Learned estimates of DFT results for known or invented materials (not first-principles results)

Q: What does ML-DFT (r2SCAN) give for BiCrS4F (space group C2/m)?
A: The vibrational free energy at 600 K is -135 meV/atom.

Task: estimate the ML-DFT (r2SCAN) result for Ba2CuBeO4 (space group P4/mmm).
Answer: vibrational free energy at 600 K -78 meV/atom

Q: What does ML-DFT (r2SCAN) give for CoTiGe₄ (space group R3̄m)?
A: The vibrational free energy at 600 K is -144 meV/atom.

Task: estimate the ML-DFT (r2SCAN) result for CoMgSi4 (space group P4/mmm).
Answer: vibrational free energy at 600 K -73 meV/atom

Q: What does ML-r2SCAN+rVV10 give for K₂P₂S₆ (space group Immm)?
A: The vibrational free energy at 600 K is -135 meV/atom.

Task: estimate the ML-r2SCAN+U result for MnSnMoO₆ (space group P4₂nm).
Answer: vibrational free energy at 600 K -32 meV/atom

Q: What does ML-DFT (r2SCAN) give for LuZr₂F₁₁ (space group Ibam)?
A: The vibrational free energy at 600 K is -86 meV/atom.

Task: estimate the ML-r2SCAN+U result for Fe₄Ti₂O₉ (space group P1̄).
Answer: vibrational free energy at 600 K -38 meV/atom

Task: estimate the ML-DFT (r2SCAN) result for ZnGa2Te4 (space group I-4).
Answer: vibrational free energy at 600 K -207 meV/atom

Task: estimate the ML-r2SCAN+rVV10 result for SnP2Se6 (space group R3).
Answer: vibrational free energy at 600 K -167 meV/atom

Q: What does ML-DFT (r2SCAN) give for MgCdS2 (space group Pna21)?
A: The vibrational free energy at 600 K is -135 meV/atom.

Q: What does ML-r2SCAN+rVV10 give for C₆H₄Cl₂NiN₂S (space group P2₁/m)?
A: The vibrational free energy at 600 K is 83 meV/atom.

Q: What does ML-r2SCAN+rVV10 give for In₇Te₁₀ (space group R32)?
A: The vibrational free energy at 600 K is -245 meV/atom.

Task: estimate the ML-r2SCAN+rVV10 result for Sr2Ag2AsP (space group Fmmm).
Answer: vibrational free energy at 600 K -203 meV/atom

Q: What does ML-DFT (r2SCAN) give for CoBe₄B (space group R3m)?
A: The vibrational free energy at 600 K is 33 meV/atom.

Q: What does ML-r2SCAN+U give for CdNiBSO7 (space group P-1)?
A: The vibrational free energy at 600 K is 0 meV/atom.